README: all listed values are machine-learned estimates of what the stated method would give and should not be cited as calculations or measurements. Some random noise has been added.

Density functional theory with ML-predicted HSE06 hybrid DFT puts the pair binding energy for the nearest-neighbour configuration of an adsorbed Ni atom and substitutional Al on the Mo site in monolayer MoS2 (remark: all defects neutral) at about 2.0 eV.
We consider Ga on a host lattice site at the interface between Mo3Ga and Si(111) (remark: an idealized interface), for which the ML-predicted r2SCAN meta-GGA bulk-to-interface transfer energy (dopant energy at the best interface site minus that in the semiconductor) is -1.0 eV.
Question: For the Au2Ga (relaxed from COD 1510410)/Ge(100) interface with the Ru_i defect (remark: an idealized interface), what is the interfacial dopant segregation energy in ML-predicted r2SCAN meta-GGA? Answer: about -1.95 eV.
ML-predicted r2SCAN+rVV10 relaxed work of separation for the In(101)/Mo-ended Mo2B(001) (CuAl2 type) boundary decorated with B at a dose of 8.7e14 cm^-2 (remark: this method has passed no lab check, and failed one on pairs that react): about 1.5 J/m^2.
